Surrogate-model predictions

Compound & Theory & Remark & Work of separation [J/m²] \\
\hline
tetragonal YSi2(103) on an orthorhombic RuAl2(111) substrate & ML-r2SCAN+rVV10 & this method failed a lab check: work of separation & 2.29 \\
cubic Pd(100) on an orthorhombic ZnCl2(010) substrate & ML-r2SCAN+rVV10 & this method failed a lab check: work of separation & 1.15 \\
Ca(111) deposited on TiSi(001) (FeB type) & ML-r2SCAN+rVV10 & this method has passed no lab check, and failed one on pairs that react & 1.78 \\
C2/c Ta6S(001) on Pnma TiSi(110) & ML-r2SCAN+rVV10 & - & 4.23 \\